# Surrogate-model predictions for materials that may not exist (not simulated directly)

1. Ge7H7Sb5O3 (P-1): ML-r2SCAN+rVV10 valence-band hole effective mass 0.59 mₑ
2. junction between β-(AlₓGa₁₋ₓ)₂O₃ (x = 0.375) and β-Al₀.₅In₀.₂₅Ga₁.₂₅O₃ on β-Al₀.₅Ga₁.₅O₃(010): an ML model of a dielectric-dependent hybrid + spin-orbit coupling (remark: this method failed a lab check) valence-band offset (β-Al₀.₇₅Ga₁.₂₅O₃ minus β-Al₀.₅In₀.₂₅Ga₁.₂₅O₃) -0.10 eV